Calculated results with some random noise added

approximate HSE06 predicts that the 1NN complex of N occupying one O site with a single N atom replacing O in crystalline InGaZnO4, with Ga and Zn ordered in rows has a binding energy in the neutral charge state of 0.47 eV.
approximate HSE06 gives a vacant O site beside an O vacancy in wurtzite BeO (remark: v_O–v_O(+4) may not be converged) a binding energy for v_O(+2) + v_O(+2) → v_O–v_O(+4) of -2.36 eV.
approximate HSE06 predicts that Ag on Zn's site next to a vacancy of Zn in zinc-blende ZnS (remark: Ag_Zn–v_Zn(+1) can rearrange into a lower defect; the host may rearrange around Ag_Zn–v_Zn(+1); the host may rearrange around Ag_Zn–v_Zn(0); Ag_Zn–v_Zn can rearrange into a lower defect) has a +1/0 thermodynamic level below the CBM of 3.5 eV.
approximate HSE06 gives the 1NN complex of N at a site normally held by O with a single N atom replacing O in argutite (GeO2) (remark: the host may rearrange around N_O–N_O(+4); the host may rearrange around N_O(+4)) a binding energy (positive if they attract) (N_O(0) + N_O(+4) → N_O–N_O(+4)) of 2.97 eV.